Surrogate-model predictions

When the Liᵢ–Cuᵢ complex in 2H-MoS₂ [No. 194] is calculated with ML-predicted HSE06 hybrid DFT, the binding energy Eb for Fermi energy at the conduction band edge (isolated defects minus complex) is 0.68 eV.
We ran ML-estimated HSE06 hybrid DFT on I on N's site next to interstitial H in beta-Si3N4 [P63/m] and found that its binding energy Eb for (I_N–Hᵢ)⁻¹ from I_N⁰ + Hᵢ⁻¹ (isolated defects minus complex) is 0.68 eV.
We ran surrogate HSE06 hybrid DFT on the Siᵢ–Ba_Si complex in alpha-quartz SiO₂ and found that its binding energy Eb for neutral pair from neutral constituents (isolated defects minus complex) is 7.99 eV.
We ran estimated HSE06 hybrid DFT on the Ta_Hf–Sc_Hf complex in monoclinic HfO₂ (remark: shallow levels aren't counted) and found that its acceptor level (-1/0) below Ec is 0.9 eV.
When interstitial Hf (Hfᵢ) diffusion in GaAs (q = 0) is calculated with ML-estimated r2SCAN meta-GGA, the migration barrier is 1.66 eV.
We ran surrogate HSE06 hybrid DFT on O migration by the vacancy mechanism in AlN [P63mc] (wurtzite, on N's site, paired with a vacancy of N, charge 0) and found that its migration barrier is 4.96 eV.
When the Mo_B–Be_B complex in zinc-blende BAs is calculated with ML-predicted HSE06 hybrid DFT (remark: shallow levels aren't counted), the double donor level (+1/+2) above Ev is 0.49 eV.
We ran surrogate HSE06 hybrid DFT on interstitial vanadium neighboring interstitial Cl in Si and found that its binding energy Eb for (Clᵢ–vanadiumᵢ)⁺¹ from Clᵢ⁺¹ + vanadiumᵢ⁰ (isolated defects minus complex) is 1.07 eV.
We ran ML-HSE06 hybrid DFT on the Coᵢ–C_O complex in corundum (Al₂O₃) (remark: shallow levels aren't counted) and found that its transition level (-3/-1) below Ec is 0.29 eV.
When the Beᵢ–P_Ga complex in GaN is calculated with surrogate HSE06 hybrid DFT, the binding energy Eb for (P_Ga–Beᵢ)⁰ from P_Ga⁰ + Beᵢ⁺² + 2 e⁻ (isolated defects minus complex) is 1.6 eV.
When the Feᵢ–O_C complex in C [No. 227] is calculated with surrogate HSE06 hybrid DFT, the binding energy Eb for (O_C–Feᵢ)⁺¹ from O_C⁰ + Feᵢ⁺¹ (isolated defects minus complex) is 2.99 eV.
When the Li_In–Ge_In complex in InGaZnO₄ [No. 10] (an ordered alloy) is calculated with ML-predicted HSE06 hybrid DFT, the binding energy Eb for (Ge_In–Li_In)⁰ from Ge_In⁺¹ + Li_In⁻¹ (isolated defects minus complex) is 0.57 eV.
We ran ML-estimated r2SCAN meta-GGA on vacancy-assisted diffusion of substitutional C on O sites in monoclinic ZrO₂ [No. 14] (q = -2) and found that its migration barrier is 2.94 eV.
We ran ML-predicted HSE06 hybrid DFT on the V_Ge–O_Si complex in zinc-blende SiGe (an ordered alloy) and found that its binding energy Eb for (O_Si–V_Ge)⁻² from O_Si⁰ + V_Ge⁻² (isolated defects minus complex) is 2.41 eV.
We ran ML-estimated HSE06 hybrid DFT on the Mnᵢ–V_B complex in c-BN (remark: shallow levels aren't counted) and found that its double donor level (+1/+2) above Ev is 1.08 eV.
We ran estimated r2SCAN meta-GGA on interstitial La (Laᵢ) diffusion in ZnTe (q = +3) and found that its migration barrier is 1.24 eV.
We ran estimated HSE06 hybrid DFT on the Ca_Y–C_O complex in bixbyite Y₂O₃ and found that its binding energy Eb for (C_O–Ca_Y)⁰ from C_O⁺¹ + Ca_Y⁻¹ (isolated defects minus complex) is 0.7 eV.
We ran ML-estimated HSE06 hybrid DFT on the Feᵢ–V_Si complex in 4H-SiC [No. 186] (remark: shallow levels aren't counted) and found that its donor level (0/+1) above Ev is 0.88 eV.
We ran estimated HSE06 hybrid DFT on the Te_O–B_Zr complex in zircon-type ZrSiO₄ and found that its binding energy Eb for (B_Zr–Te_O)⁺⁵ from B_Zr⁺¹ + Te_O⁺⁴ (isolated defects minus complex) is 3.88 eV.
We ran ML-predicted HSE06 hybrid DFT on interstitial Sr (Srᵢ) diffusion in bixbyite Sc₂O₃ [No. 206] (q = +2) and found that its migration barrier is 1.91 eV.
When the S_O–Li_Be complex in wurtzite BeO is calculated with surrogate HSE06 hybrid DFT, the binding energy Eb for Fermi energy at mid-gap (isolated defects minus complex) is 0.03 eV.
We ran ML-r2SCAN meta-GGA on interstitial Ti (Tiᵢ) diffusion in CdTe (q = +4) and found that its migration barrier is 1.26 eV.
We ran surrogate HSE06 hybrid DFT on the Se_O–N_O complex in ZnO (remark: shallow levels aren't counted) and found that its donor level (0/+1) above Ev is 0.95 eV.
We ran ML-HSE06 hybrid DFT on Ga on Zr's site next to S on O's site in HfZrO4 [Pc] (an ordered alloy) and found that its binding energy Eb for neutral pair from neutral constituents (isolated defects minus complex) is 2 eV.